{"formula": "SrAg2SnSe4", "sg": "I222, orthorhombic", "xc": "ML-r²SCAN", "hole Frohlich coupling": 1.15}
{"formula": "ZrCo6Ge4Si2", "sg": "P6/mmm, hexagonal", "xc": "ML-r²SCAN", "wavelength (dip in reflectance) [nm]": 472}
{"formula": "Cs2RbSn2Br7", "sg": "I4/mmm, tetragonal", "xc": "ML-r²SCAN+rVV10", "electron mass (in the ab plane) [m_e]": 0.169}
{"formula": "NaTlAsF6", "sg": "P312, trigonal", "xc": "ML-r²SCAN shifted to the HSE06 gap", "refractive index at 589 nm": 1.57}
{"formula": "Rh2MnS4", "sg": "I4/mmm, tetragonal", "xc": "ML-r²SCAN+rVV10", "elastic constant (C66) [GPa]": 46.8}
{"formula": "CaMnNbN3", "sg": "P-1", "xc": "ML-r²SCAN", "vibrational free energy (200 K) [meV/atom]": 53.0}
{"formula": "Pd4Ni5", "sg": "I4/mmm, tetragonal", "xc": "ML-r²SCAN", "reflectance (633 nm) [%]": 72.8}
{"formula": "Sc2NbGe2", "sg": "P4/mbm, tetragonal", "xc": "ML-r²SCAN", "reflectance (450 nm) [%]": 45.8}